Machine-learning estimates, not calculations

surrogate HSE06 run on Hf0.5Zr0.5O2 in hafnia's polar orthorhombic form, with Hf and Zr in alternate (001) planes, Ca_Zr-Hf_i complex finished: binding energy of the pair in charge state +2 = 2.03 eV
ML-HSE06 run on wurtzite AlN, Si on Al's site next to Sn on Al's site finished: binding energy (positive if they attract) (between neutral defects) = 2.07 eV
ML-HSE06 run on bixbyite In2O3, Ca on In's site next to Li on In's site finished: fixed-charge binding energy (q = +1) = 1.4 eV
ML-predicted HSE06 run on monoclinic HfO2 in P21/c, Fe on Hf's site next to Sn on Hf's site finished: binding energy for Fe_Hf(0) + Sn_Hf(0) → Fe_Hf–Sn_Hf(0) = 0.04 eV
surrogate HSE06 run on 4H-SiC in P63mc, substitutional Mg on the C sublattice next to Ta at a C site finished: Fermi-level-dependent binding energy at the conduction band's bottom = 0.81 eV
estimated HSE06 run on SiGe, ordered as zinc blende (the real alloy is random), C substituting for Si with an interstitial N atom as its nearest neighbour finished: binding energy, neutral complex from neutral partners = 0.83 eV
ML-HSE06 run on diamond-cubic Ge in Fd-3m, complex of palladium substituting for germanium and the germanium vacancy finished: binding energy (positive if they attract) (Fermi level at mid-gap) = 2 eV
ML-HSE06 run on α-Al2O3, Y on Al's site next to interstitial Be finished: binding energy (positive if they attract) (Y_Al(0) + Be_i(0) + e⁻ → Y_Al–Be_i(-1)) = 0.55 eV
estimated HSE06 run on zinc-blende CdTe, Ba on Cd's site next to Li on Cd's site finished: Fermi-level-dependent binding energy at mid-gap = 0.14 eV
ML-HSE06 run on zinc-blende ZnSe in F-43m, C atom occupying a Se site paired with interstitial K finished: binding energy (Fermi level at the conduction band's bottom) = 1.13 eV
ML-predicted HSE06 run on hexagonal La2O3 in P-3m1, complex of the O interstitial and Zn occupying one La site at nearest-neighbour separation finished: neutral-state association energy = 0.53 eV
surrogate HSE06 run on wurtzite GaN, O at a N site paired with interstitial Ga finished: Fermi-level-dependent binding energy at the conduction band's bottom = 0.82 eV
ML-predicted HSE06 run on zinc-blende GaAs in F-43m, Zr occupying one Ga site as a nearest neighbour of Cu substituting for Ga finished: binding energy of the pair in charge state 0 = 0.38 eV
estimated HSE06 run on α-quartz GeO2, W at a Ge site next to a H_i interstitial finished: binding energy evaluated at mid-gap = -0.29 eV
ML-HSE06 run on diamond, Sn on C's site next to interstitial Cu finished: complex binding energy with E_F at the valence band's top = 0.01 eV
ML-HSE06 run on antiferrodistortive SrTiO3, Ni at a Sr site paired with interstitial Fe finished: pair binding energy at total charge -1 = 0.97 eV